ML estimates for known or invented materials (not calculations).

ML-r2SCAN+rVV10 predicts that a-(SnO₂)₀.₈₆(In₂O₃)₀.₀₇₅(ZnO)₀.₀₆₅ (remark: a learned potential made the glass) has a formation energy relative to the pure elements of -1.74 eV per atom.

ML-r2SCAN+rVV10 predicts that Pb₂Cd₂KCs₃ [P1̄] has a predicted band gap of 0.37 eV.

ML-r2SCAN gives Bi₂IrCoZr₂ [Pm] (temperature: 300) an isotropic average of the lattice thermal conductivity tensor at room temperature without isotopic disorder (phonon Boltzmann equation, r2SCAN meta-GGA) of 10.6 W m⁻¹ K⁻¹.

ML-HSE06 gives RbKN₂O₆ [I4̄2m] an ε∞ of 2.08.

ML-r2SCAN predicts that Nb3Ge on c-BN(001) has an interfacial energy per unit area (γ_int) of 3.41 J/m^2.

ML-r2SCAN+rVV10 with HSE06 band edges predicts that Mg₂V₂O₇(001) (P1̄) contacted by Co(111) (Fm3̄m) (remark: this method failed a lab check) has a Schottky barrier to the conduction band of 0.57 eV.

ML-r2SCAN with HSE06 band edges gives F on O's site in K6Si2O7 [P21/c] (remark: further charges may be stable) a trap level Et − Ev (+1/0) of 4.36 eV.

ML-r2SCAN gives the (210) surface of Sr2ZnWO6 [Fm-3m] (from the bulk band edges) an IP of 5.37 eV.

ML-r2SCAN gives the Ba_Sr + Sr_Ba antisite pair in Ga₄SrBa [P6/mmm] (charge: 0) a formation energy of a close antisite pair of 0.23 eV.

ML-r2SCAN+rVV10 gives a-In₀.₆Mg₀.₃₂Zr₀.₀₈O₀.₆₀₆N₀.₅₁₆ (remark: a learned potential made the glass) an E-modulus of 111 GPa.

ML-r2SCAN+rVV10 gives amorphous 51.5La₂O₃·48.5HfO₂ (remark: a learned potential made the glass) a formation energy relative to the pure elements of -3.74 eV per atom.

ML-r2SCAN+rVV10 gives amorphous 49.6SiO₂·21.1La₂O₃·18In₂O₃·11.3B₂O₃ (remark: a learned potential made the glass) a formation energy relative to the pure elements of -2.89 eV per atom.

ML-r2SCAN+rVV10 gives a Ca₃Ti₂O₇(100) (Cmc2₁)/SrSnO₃(001) (Pnma) junction (remark: this method failed a lab check) an ideal work of separation of 1.67 J/m^2.

ML-r2SCAN predicts that HfLaO₂P [Pm] has a shear modulus of 70 GPa.

ML-r2SCAN predicts that crystalline Cu3Pd on amorphous ZrO2 with 7 O/nm² between them (remark: a learned potential made the glass; this method failed a lab check) has a metal gate effective work function of 5.92 eV.

ML-r2SCAN predicts that the PtSn–O-terminated diamond(111) interface has an interfacial energy per unit area (γ_int) of -1.66 J/m^2.